Surrogate-model predictions

At the ML-estimated HSE06 level, Ge at a site normally held by Mo next to Fe at a site normally held by Mo in bulk 2H-MoS2 shows a binding energy (attraction positive) for Fe_Mo(0) + Ge_Mo(0) → Fe_Mo–Ge_Mo(0) of -0.08 eV.